# Approximate values from a learned model for real and hypothetical materials (not first-principles results)

Within ML-r²SCAN+rVV10, LiPd(0001) deposited on CaMg2Sb2(0001) (remark: this method failed a lab check) is found to have a work of separation of 1.71 J m⁻².

Within ML-r2SCAN meta-GGA, BiAl4Sb3O12 in C2/c is found to have an effective mass (holes) of 2.70 m_e.

The (0001) surface of NdCu2SiO6 in P-31m was studied in ML-r2SCAN meta-GGA (remark: 4f levels left out), where its VBM depth below vacuum equals 5.07 eV.

Within ML-r²SCAN+rVV10, amorphous Si0.6Na0.31Mg0.09O1.445 (remark: a learned potential made the glass) is found to have a Young's modulus of 57 GPa.

Within ML-r²SCAN+rVV10 with HSE06 band edges, a Sr2ZnN2(001)/Xe(111) stack is found to have a valence band discontinuity ΔEv (positive if higher in Sr2ZnN2) of 5.47 eV.

FeSrO2 in P4/mmm was studied in ML-r²SCAN+U and HSE06, where its high-frequency dielectric constant equals 4.72.

Within ML-r²SCAN+rVV10, TaIn4PS10 in P1 is found to have a modulus of rigidity (G) of 13.7 GPa.

Within ML-r²SCAN+rVV10, Ir2RhNi2 in Cm is found to have a plasma frequency of 4.53 eV.

a (100)-oriented ZrGe2O6 surface in C2/c (from the bulk band edges) was studied in ML-r2SCAN meta-GGA, where its VBM depth below vacuum equals 8.56 eV.

a (10-2)-oriented Sc3Li2SbTe6S4 surface in P21/m was studied in ML-r²SCAN+rVV10, where its VBM depth below vacuum equals 5.00 eV.

Within ML-r²SCAN+rVV10 with HSE06 band edges, a Cu(111) coating on fluorite-structured SrF2(111) is found to have an electron injection barrier of 3.70 eV.

Within ML-r2SCAN meta-GGA, AlZn6Ag3 in P21/m is found to have an E_f of 0.01 eV per atom.

Within ML-r2SCAN meta-GGA, a-SiO2/(Sr,Nd)Ox/a-HfO2 (Sr:Nd = 75:25 in the interlayer) (remark: a learned potential made the glass; this method failed a lab check; the HfO2 is largely crystalline) is found to have a Vth shift of -1.045 V.

Within ML-r²SCAN+rVV10, TiRb3F7 in P4/mbm is found to have a predicted band gap Eg of 3.61 eV.

A neutral O monovacancy (V_O) in Pr3GeO9P in P21/c (at the O-rich extreme) was studied in ML-r2SCAN meta-GGA, where its formation energy equals 3.80 eV.

Within ML-HSE06 hybrid DFT, In8GeO14 in C2 is found to have a predicted band gap Eg of 2.50 eV.